Surrogate-model predictions

ML-estimated DFT-r2SCAN predicts that Vac_O-mediated As_O diffusion in Al₂O₃ (space group R3̄c) (corundum, q = +3) has a migration barrier of 2.62 eV.
ML-DFT-r2SCAN predicts that tungsten interstitial migration in As₂GaIn (space group P4̄m2) (ordered zinc-blende, q = +1) has a migration barrier of 0.73 eV.
ML-DFT-r2SCAN predicts that Vac_Ni-mediated Ag_Ni diffusion in NiSi (space group Pnma) (orthorhombic) has a migration barrier of 2.46 eV.
estimated DFT-HSE06 predicts that hafnium interstitial migration in AsGa (space group F4̄3m) (zinc-blende, q = +4) has a migration barrier of 2.37 eV.
estimated DFT-r2SCAN predicts that Ru migration by the interstitial mechanism in MoS2 (space group P63/mmc) (bulk 2H, charge +1) has a migration barrier of 1.27 eV.
estimated DFT-r2SCAN gives fluorine interstitial migration in O₂Ti (space group P4₂/mnm) (rutile, q = +1) a migration barrier of 1.55 eV.
ML-estimated DFT-HSE06 gives arsenic interstitial migration in C (space group Fd3̄m) (diamond-cubic, q = -1) a migration barrier of 4.72 eV.
ML-estimated DFT-r2SCAN predicts that carbon interstitial migration in AlN (space group P6₃mc) (wurtzite, q = 0) has a migration barrier of 1.64 eV.